## Cu$_{7}$Al$_{2}$O$_{10}$ [P3m1]
ML-r²SCAN results
formation energy per atom: -1.33 eV per atom

## BaP$_{4}$Se$_{2}$ (100) surface [Pnma], from the bulk band edges
ML-r2SCAN+rVV10 results
valence band maximum below the vacuum level: 4.92 eV

## glassy PCN (atomic ratio P:C:N = 33:49:18, density 2.720 g/cm³)
ML-r2SCAN+rVV10 results
remark: a learned potential made the glass
formation energy relative to the pure elements: 0.09 eV per atom

## WO$_{2}$Br$_{2}$ [Pmc2$_{1}$]
ML-r2SCAN and r2SCAN+rVV10 results
static ε$_{r}$: 10.2

## GaF$_{3}$ (221) surface [Pm$\bar{3}$m]
ML-r2SCAN+rVV10 results
valence band maximum below the vacuum level: 10.04 eV

## Ca$_{2}$SiS$_{4}$ [Pnma], aluminum dopant on a silicon site ($\mathrm{Al_{Si}}$), at the chemical potential limit most favorable to the defect
ML-r2SCAN with HSE06 band edges results
remark: further charges may be stable
formation energy (E$_{F}$ = E$_{g}$/2): -0.08 eV

## glassy GeSiTeSe (atomic ratio Ge:Si:Te:Se = 18:12:44:26)
an ML model of a learned potential results
ρ$_{mass}$: 4.50 g/cm³

## I4/mcm Fe2B(001) on F-43m InSb(110)
ML-r2SCAN+rVV10 results
remark: this method failed a lab check
work of separation per unit area: 1.96 J m-2